- P63/m PrBr3(10-11) on I-42d CuAlSe2(110): ML-r2SCAN+rVV10 with HSE06 band edges (remark: 4f levels left out) valence offset (film less substrate) -1.9 eV
- P4̄m2 Si₃Ge(210) [diamond structure (310)]/F4̄3m GaSb(100) heterostructure: ML-r2SCAN+rVV10 with HSE06 band edges valence offset (film less substrate) -0.2 eV
- I4/mmm Bi2O2Se(101) on Pca21 ZrO2(210): ML-r2SCAN+rVV10 with HSE06 band edges valence offset (film less substrate) 2.0 eV
- Fm3̄m Rb₂S(110)/P6₃/mmc MoTe₂(0001) heterostructure: ML-r2SCAN+rVV10 with HSE06 band edges valence offset (film less substrate) 0.1 eV
- Fd3̄m Ge(111)/F4̄3m CuI(110) heterostructure: ML-r2SCAN+rVV10 with HSE06 band edges valence offset (film less substrate) 0.9 eV
- C2/m As₂Te₃(100)/Pn3̄m Cu₂O(110) heterostructure: ML-r2SCAN+rVV10 with HSE06 band edges valence offset (film less substrate) 0.2 eV
- Pm3̄m KTaO₃(100)/I4₁/a SrWO₄(001) heterostructure: ML-r2SCAN+rVV10 with HSE06 band edges valence offset (film less substrate) 1.3 eV
- P3₁21 GeO₂(101̄0)/Pna2₁ LiB₃O₅(210) heterostructure: ML-r2SCAN+rVV10 with HSE06 band edges valence offset (film less substrate) -0.5 eV